Values estimated by a neural network for materials that may not exist:

Calculations on monoclinic Nb6NiAu (P2, no. 3) with ML-DFT (r2SCAN) yield a CIELAB lightness L* of 84.3. Calculations on cubic AlCr2SnMo14Pd (F-43m, no. 216) with ML-DFT (r2SCAN) yield a CIELAB lightness L* of 82.8. With ML-DFT (r2SCAN), we obtain for tetragonal Pt2C2Bi (P4/mbm, no. 127) a CIELAB lightness L* of 76.3. With ML-DFT (r2SCAN), we obtain for Ba2GeP2 (P42/mbc) a CIELAB lightness L* of 62.7. Calculations on TiVRuAl (Pma2) with ML-DFT (r2SCAN) yield a CIELAB lightness L* of 79.0. With ML-DFT (r2SCAN), we obtain for tetragonal BaNiPtGe2 (P4/nmm, no. 129) a CIELAB lightness L* of 78.2. Calculations on orthorhombic La3BeC4 (Immm, no. 71) with ML-DFT (r2SCAN) yield a CIELAB lightness L* of 69.2. With ML-DFT (r2SCAN), we obtain for orthorhombic GdNbMo2B4 (Amm2, no. 38) a CIELAB lightness L* of 77.0. Calculations on NYGa (P4/nmm) with ML-DFT (r2SCAN) yield a CIELAB lightness L* of 72.0. With ML-DFT (r2SCAN), we obtain for monoclinic MgTi4V3BP4 (Pm, no. 6) a CIELAB lightness L* of 76.7. With ML-DFT (r2SCAN), we obtain for cubic Sc4CoCd (F-43m, no. 216) a CIELAB lightness L* of 79.8. With ML-DFT (r2SCAN), we obtain for hexagonal Na6YIn7Cu5 (P63/mmc, no. 194) a CIELAB lightness L* of 83.7. With ML-DFT (r2SCAN), we obtain for hexagonal Ba16NiAg8Pt (P63mc, no. 186) a CIELAB lightness L* of 78.2. With ML-DFT (r2SCAN), we obtain for Ga6Mg5 (C2/m) a CIELAB lightness L* of 89.7. With ML-DFT (r2SCAN), we obtain for tetragonal Ba2Rh5AlB2 (P4/mbm, no. 127) a CIELAB lightness L* of 73.5. With ML-DFT (r2SCAN), we obtain for trigonal Mg5In2Sb4 (P-3m1, no. 164) a CIELAB lightness L* of 77.0. With ML-DFT (r2SCAN), we obtain for ZrHg3 (P63/mmc) a CIELAB lightness L* of 77.3. With ML-DFT (r2SCAN), we obtain for CrRh2O2 (Cmmm) a CIELAB lightness L* of 78.9. Calculations on rhombohedral La9Pd12Rh7Au5 (R3m, no. 160) with ML-DFT (r2SCAN) yield a CIELAB lightness L* of 78.3. With ML-DFT (r2SCAN), we obtain for monoclinic Fe3AuSi4 (P21/m, no. 11) a CIELAB lightness L* of 74.0. Calculations on Y2Hf5Re12Pd2 (Fm-3m) with ML-DFT (r2SCAN) yield a CIELAB lightness L* of 81.5. With ML-DFT (r2SCAN), we obtain for monoclinic Y3Pd4Ge2 (C2/m, no. 12) a CIELAB lightness L* of 76.8. Calculations on Al4Si9Ni9Pt8 (F-43m) with ML-DFT (r2SCAN) yield a CIELAB lightness L* of 75.4. With ML-DFT (r2SCAN), we obtain for monoclinic Ge2ScZn2 (C2/m, no. 12) a CIELAB lightness L* of 79.0. Calculations on PdGa6Cu (C2/m) with ML-DFT (r2SCAN) yield a CIELAB lightness L* of 88.2. Calculations on orthorhombic BaIr2Al3 (Cmcm, no. 63) with ML-DFT (r2SCAN) yield a CIELAB lightness L* of 74.7. Calculations on Ir3Si4 (Pnma) with ML-DFT (r2SCAN) yield a CIELAB lightness L* of 70.2. With ML-DFT (r2SCAN), we obtain for monoclinic Ni3RhGe4 (Pm, no. 6) a CIELAB lightness L* of 77.5. With ML-r²SCAN+rVV10, we obtain for tetragonal YAsSe (P4/nmm, no. 129) a CIELAB lightness L* of 69.6. Calculations on orthorhombic Rh3Ga4 (Pnma, no. 62) with ML-DFT (r2SCAN) yield a CIELAB lightness L* of 76.8. Calculations on Co2AsP (P21/m) with ML-DFT (r2SCAN) yield a CIELAB lightness L* of 74.5. Calculations on Y2Ga2Te (P4/mbm) with ML-DFT (r2SCAN) yield a CIELAB lightness L* of 74.9.